{"formula": "P4/nmm LaOF(100) on Pca21 ZrO2(110)", "xc": "ML-r2SCAN+rVV10 with HSE06 band edges", "VBO (LaOF − ZrO₂) [eV]": -0.01}
{"formula": "Nb-Ga-Ir compound NbGa₂Ir₅", "sg": "Imma, No. 74", "xc": "ML-r2SCAN meta-GGA", "rigidity modulus [GPa]": 130}
{"formula": "GeTe(110) (Fm3̄m) grown on BaSnO₃(110) (Pm3̄m)", "xc": "ML-r2SCAN+rVV10 with HSE06 band edges", "VBO (GeTe − BaSnO₃) [eV]": 3.22}
{"formula": "glassy (P₂O₅)₀.₈₇(Al₂O₃)₀.₁₃", "xc": "ML-r2SCAN+rVV10", "remark": "a learned potential made the glass", "ΔE_f [eV/atom]": -2.37}
{"formula": "Cu-Ni compound CuNi₄", "sg": "R3̄m, No. 166", "case": "(011̄2) surface", "xc": "ML-r2SCAN meta-GGA", "electron work function [eV]": 4.74}
{"formula": "CoSi₂ in contact with AlGaN₂(101̄0)", "xc": "ML-r2SCAN meta-GGA", "areal energy density of the interface [J/m^2]": 1.91}
{"formula": "Sc2CoSn2", "sg": "I41/amd", "case": "(100) surface", "xc": "ML-r2SCAN meta-GGA", "electron work function [eV]": 4.06}
{"formula": "hafnium scandium bismuth oxide (Hf₂Sc₃Bi₃O₁₃)", "sg": "Pcca, No. 54", "xc": "ML-r2SCAN meta-GGA", "m_h [m0]": 2.40}
{"formula": "Bi-Pd-Al compound Bi₂PdAl", "sg": "Immm, No. 71", "xc": "ML-r2SCAN meta-GGA", "electrical resistivity at 300 K [uOhm cm]": 29.2}
{"formula": "Ba₂P₂Se₆ (barium hexaselenodiphosphate(IV))", "sg": "P2₁/c, No. 14", "case": "S_{Se} defect", "xc": "ML-r2SCAN+rVV10 with HSE06 band edges", "remark": "further charges may be stable", "(0/−) level relative to the valence band maximum [eV]": 2.84}
{"formula": "Mg4Ag7Ge6", "sg": "Im-3m", "case": "(211) surface", "xc": "ML-r2SCAN meta-GGA", "electron work function [eV]": 4.22}
{"formula": "barium strontium manganese carbide (BaSrMn₄C₈)", "sg": "I4₁/amd, No. 141", "case": "(001) surface", "xc": "an ML model of the study of adsorption in HSE06+D4 (starting from r2SCAN's structures)", "HSE06-D4 adsorption energy of CO [eV]": -1.26}
{"formula": "CuAu/a-Al₂O₃ gate stack", "xc": "ML-r2SCAN meta-GGA", "remark": "a learned potential made the glass; this method failed a lab check", "eWF [eV]": 4.61}
{"formula": "hafnium aluminum carbide (Hf₄AlC₂)", "sg": "P6₃/mmc, No. 194", "xc": "ML-r2SCAN+rVV10", "rigidity modulus [GPa]": 104}
{"formula": "calcium yttrium germanide (Ca₃Y₇Ge₆)", "sg": "P312, No. 149", "xc": "ML-r2SCAN meta-GGA", "electrical resistivity at 300 K [uOhm cm]": 174}
{"formula": "Ni-Pt compound NiPt₃", "sg": "P4/mmm, No. 123", "case": "(112) surface", "xc": "ML-r2SCAN meta-GGA", "electron work function [eV]": 5.32}